Estimates for ideal, clean interfaces

1. Ni(111)/Li2O(111): ML-r²SCAN+rVV10 (remark: this method failed a lab check: a work of adhesion's change between two substrates) work of separation 0.73 J/m²